Estimates, from a fitted model

For each compound: ML-estimated band gap [electronvolts]; ML-estimated bulk modulus [GPa]; ML-estimated Debye temperature [K]; ML-estimated enthalpy of formation from the elements [eV/atom]
Be1 Te2 Zn1 = 2.68 56 270 -0.51
LuMn2Sb2 = 0.44 48.8 227 -0.51
Na₃In₂Au₀.₄Ga₀.₆ = 0.62 27.6 209 -0.23
Si₃Os₁.₉₉Cu₀.₀₁ = 1.00 239 452 -0.42
InAs₀.₀₆Sb₀.₉₄ = 0.16 47.5 208 -0.16
InSbTeSe2 = 0.84 33.2 165 -0.36
Mn2Mo0.4Tc0.6P12 = 0.27 132 667 -0.36
GaTe₀.₈₄Se₀.₁₆ = 1.54 34.0 189 -0.57